Estimated by a model fitted to DFT

Crystal & Symmetry & Case & Functional & Migration barrier [eV] \\
\hline
orthorhombic NiSi & Pnma & v_Si-mediated S_Si diffusion & estimated r²SCAN & 1.53 \\